A fitted model's guesses for known or invented materials (not simulated directly):

compound  method  remark  E_c − E_F at the interface [eV]
LaSi2 on GaN(0001)  ML-r2SCAN with HSE06 band edges  this method failed a lab check  0.34
CoAl/diamond(110)  ML-r2SCAN with HSE06 band edges  this method failed a lab check  4.20
Mg on GaN(000-1)  ML-r2SCAN with HSE06 band edges  this method failed a lab check  0.60
YCu₅/SiGe(001)  ML-r2SCAN with HSE06 band edges  this method failed a lab check  0.38
CaPb₃/GaAs(001)  ML-r2SCAN with HSE06 band edges  this method failed a lab check  0.42
VRh on InP(001)  ML-r2SCAN with HSE06 band edges  this method failed a lab check  0.37
ScCu on AlN(10-10)  ML-r2SCAN with HSE06 band edges  this method failed a lab check  2.48
TiRu/In₂AsP(001)  ML-r2SCAN with HSE06 band edges  this method failed a lab check  -0.06
Re2P on AlP(110)  ML-r2SCAN with HSE06 band edges  this method failed a lab check  0.68
MoN/InGaP₂(001)  ML-r2SCAN with HSE06 band edges  this method failed a lab check  0.80
RuB2 on N-terminated diamond(001)  ML-r2SCAN with HSE06 band edges  this method failed a lab check  3.20
Ti₃Cu₄/GaN(101̄0)  ML-r2SCAN with HSE06 band edges  this method failed a lab check  0.59
Cr3Ga on Si(001)  ML-r2SCAN with HSE06 band edges  this method failed a lab check  0.51
Re₂P/InAlP₂(110)  ML-r2SCAN with HSE06 band edges  this method failed a lab check  0.96
FeZn13 on Si(111)  ML-r2SCAN with HSE06 band edges  this method failed a lab check  0.59
MoNi₃/BP(110)  ML-r2SCAN with HSE06 band edges  this method failed a lab check  1.35